Surrogate-model predictions

compound & functional & remark & W$_{sep}$ [J/m²] \\
\hline
tetragonal Mo$_{3}$B$_{2}$(110)/orthorhombic IrSi(101) interface & estimated r2SCAN+rVV10 & - & 4.8 \\
TaN(10$\bar{1}$1) (P$\bar{6}$m2)/rhombohedral RbDyO$_{2}$(10$\bar{1}$1) interface & estimated r2SCAN+rVV10 & this method failed a lab check: work of separation & 0.8 \\
cubic YZn(110)/cubic ScAuSn(110) interface & estimated r2SCAN+rVV10 & this method failed a lab check: work of separation & 2.5 \\
fcc Co(100)/β-ThCl$_{4}$(101) interface & estimated r2SCAN+rVV10 & this method failed a lab check: work of separation & 0.8 \\
orthorhombic TiGe$_{2}$(111)/orthorhombic AlGaN$_{2}$(010) [wurtzite (10-10)] interface & estimated r2SCAN+rVV10 & this method failed a lab check: work of separation & 1.5 \\
P63/mmc Co(0001) on Fd-3m YNi2(100) & estimated r2SCAN+rVV10 & - & 3.5 \\
orthorhombic TiSi(210)/monoclinic HfS$_{3}$(001) interface & estimated r2SCAN+rVV10 & this method failed a lab check: work of separation & 1 \\
perovskite PrScO$_{3}$(001)/tetragonal Ga$_{2}$AsP(112) [zincblende (110)] interface & estimated r2SCAN+rVV10 & - & 1.4 \\
CsCl-type NdHg(110)/hexagonal MnAs(10$\bar{1}$0) interface & estimated r2SCAN+rVV10 & - & 1.8 \\
antiperovskite Ti$_{3}$AlC(110)/PuBr3-type DyCl$_{3}$(010) interface & estimated r2SCAN+rVV10 & this method failed a lab check: work of separation & 1.4 \\
hcp Os(0001)/cubic Fe(110) interface & estimated r2SCAN+rVV10 & - & 5.8 \\
WC-type MoP(10$\bar{1}$0)/CsCl-type YbIn(111) interface & estimated r2SCAN+rVV10 & - & 2.3 \\
cubic SrHg(111)/tetragonal CuAl$_{2}$(110) interface & estimated r2SCAN+rVV10 & - & 1.6 \\
Cu(001) on LiGaO2(010) (β-NaFeO2 structure) & estimated r2SCAN+rVV10 & this method failed a lab check: a work of adhesion's change between two substrates & 1.3 \\
cuprite Cu$_{2}$O(110)/pyrochlore Lu$_{2}$Sn$_{2}$O$_{7}$(110) interface & estimated r2SCAN+rVV10 & - & 1.3 \\
cubic VN(100)/orthorhombic Zr$_{3}$AlN(021) interface & estimated r2SCAN+rVV10 & - & 3.6 \\
monoclinic Nb$_{6}$C$_{5}$(021)/thortveitite-type Lu$_{2}$Si$_{2}$O$_{7}$(110) interface & estimated r2SCAN+rVV10 & this method failed a lab check: work of separation & 1.4 \\
tetragonal W$_{5}$Si$_{3}$(100)/tetragonal YB$_{4}$(001) interface & estimated r2SCAN+rVV10 & - & 3.4 \\
Pm-3n Cr3Si(100) on P42/mnm RuO2(100) & estimated r2SCAN+rVV10 & - & 4.4 \\
monoclinic InTaO$_{4}$(11$\bar{1}$)/tetragonal MnF$_{2}$(110) interface & estimated r2SCAN+rVV10 & - & 0.8 \\
cubic MgTe$_{2}$(100)/SiO$_{2}$(100) (I$\bar{4}$2d) interface & estimated r2SCAN+rVV10 & - & 1.7 \\
cubic Cu$_{3}$Au(100)/orthorhombic Ta$_{3}$N$_{5}$(110) interface & estimated r2SCAN+rVV10 & this method failed a lab check: work of separation & 2 \\
cubic CaO(100)/hexagonal GaN(11$\bar{2}$0) interface & estimated r2SCAN+rVV10 & - & 0.8 \\
film of W(110) on NiGe(210) & estimated r2SCAN+rVV10 & this method has passed no lab check, and failed one on pairs that react & 3.6 \\